These calculated values have been blurred a little, so none is exact

formula & symmetry & case & method & remark & result \\
\hline
Al2O3 & - & Cr_int with charge 0, θ-phase, unpaired electrons: 4 & approximate r2SCAN & - & migration barrier (along [0 1 0]) 0.16 eV \\
HfO2 & Pca21 & complex of N at an O site and Ta at a Hf site & approximate HSE06 & some electrons of N_O–Ta_Hf(-8) may be the host's own; N_O–Ta_Hf(-8) may not be converged; some electrons of Ta_Hf(-5) may be the host's own; Ta_Hf(-5) may not be converged & equilibrium binding energy at the conduction band's bottom -0.43 eV \\
diamond cubic Si & Fd-3m & Bi_Si-C_Si pair & approximate HSE06 & - & transition level above valence band (+1/0) 0.84 eV \\
β-Si3N4 & P63/m & substitutional B on the Si site directly beside C at a site normally held by N & approximate HSE06 & - & pair binding energy (B_Si(-1) + C_N(+1) → B_Si–C_N(0)) 0.62 eV \\
zinc-blende AlAs & - & Si on Al's site next to a vacancy of As & approximate HSE06 & Si_Al–v_As can rearrange into a lower defect & +2/0 thermodynamic level (from VBM) 0.92 eV \\
WSe2 & P63/mmc & Ti interstitial carrying total charge +2, bulk 2H, unpaired electrons: 2 & approximate r2SCAN & r2SCAN's barrier changed by -0.13 eV from the smaller supercell to the larger, so it may not be converged in the cell's size & energy barrier for diffusion (excluding formation) (within the (0 0 1) plane) 0.27 eV \\
zinc-blende GaAs & F-43m & one N atom in place of a host As atom next to the Se-on-As substitution & approximate HSE06 & - & neutral complex dissociation energy 0.45 eV \\
4H-SiC & - & B atom occupying a Si site paired with Ga substituting for Si & approximate HSE06 & - & binding energy for E_F pinned at the conduction band's bottom -0.79 eV \\